# Properties predicted by machine learning (not calculations)

Compound & Symmetry & System & Functional & Remark & Result \\
\hline
C9H7NO4Zn & C2/c, #15 & Cl(O) & ML-r2SCAN+rVV10 with HSE06 band edges & further charges may be stable & transition level above valence band (+1/0) 2.91 eV \\
Sn(100) on LaAlO3(10−10) (rhombohedral perovskite structure) & - & - & ML-r2SCAN+rVV10 & this method failed a lab check & work of separation 0.67 J/m² \\
C15H13N3OS2 & P-1, #2 & - & ML-r2SCAN+rVV10 & - & estimated band gap 2.49 eV \\
Ir7As & Fm-3m, #225 & neutral V(As), arsenic-rich environment & ML-r²SCAN & - & formation energy 1.00 eV \\